# Approximate values from a learned model for real and hypothetical materials

As1 Si1 Zr2 (space group Amm2, #38) by ML-r2SCAN meta-GGA => predicted band gap 0.00 eV
NaCl (110) (Fm-3m)/RhF3 (01-12) (R-3c) heterojunction by ML-r²SCAN+rVV10 with HSE06 band edges => valence offset (film less substrate) -0.51 eV
Bi3 Hf5 Ni1 (space group P63/mcm, #193), single Ni ↔ Bi site swap, charge: 0 by ML-r2SCAN meta-GGA => energy to exchange two nearby atoms 2.00 eV
Mo3 Ni2 O8 (space group P63mc, #186), Mo antisite on the Ni site (Mo_Ni) by ML-DD-RSH-CAM (remark: further charges may be stable) => transition level above valence band (+1/0) 2.60 eV
Mo2B (211) (I4/mcm)/AlSb (111)B (F-43m) stack by ML-r²SCAN+rVV10 (remark: this method failed a lab check) => work of separation 2.66 J/m²
Ge1 Pd2 Sc2 (space group C2/c, #15) by ML-r2SCAN meta-GGA => predicted band gap 0.00 eV
In0.0625Ga0.9375As0.5P0.5/GaAs0.8125P0.1875 on InP(001) by ML-HSE06 + SOC (remark: this method failed a lab check) => electron barrier from the first layer into the second -0.10 eV
As2 B1 Cs3 (space group Immm, #71) by ML-r²SCAN+rVV10 => bulk modulus 15.5 GPa
(10-14)-oriented O2 Rb1 Tl1 surface (space group R-3m, #166), from the bulk band edges by ML-HSE06 hybrid DFT => ionization potential 4.90 eV
(021)-oriented Be1 Ca2 P2 surface (space group Cmc21, #36) by ML-r²SCAN+rVV10 => surface energy 0.99 J/m²
Gd4 O12 Zr3 (space group P-1, #2), neutral vacancy on the Gd sublattice (V_Gd), under gadolinium-rich conditions by ML-r2SCAN meta-GGA => defect formation energy 13.70 eV
Ba2HoGaO5 (space group P-1) by ML-HSE06 hybrid DFT => energy of formation -2.87 eV per atom
amorphous gallium aluminum oxynitride (Ga0.58Al0.42O0.913N0.391) by an ML model of a learned potential => density 3.83 g/cm³
I4/mcm Mo2B(101) on P63mc AlN(10-10) by ML-r²SCAN+rVV10 (remark: this method failed a lab check) => work of separation 2.76 J/m²
Ge1 Pd1 S3 (space group C2/m, #12), Mg substitutional on Pd (Mg_Pd), in the growth limit that most favours this defect by ML-r²SCAN+rVV10 with HSE06 band edges (remark: further charges may be stable) => formation energy with Fermi level in mid gap 0.48 eV
vanadium ditelluride (VTe2) (space group P63/mmc, #194), native Te interstitial (Te_i), in the growth limit that most favours this defect by ML-r²SCAN+rVV10 with HSE06 band edges (remark: further charges may be stable) => formation energy with Fermi level in mid gap 2.72 eV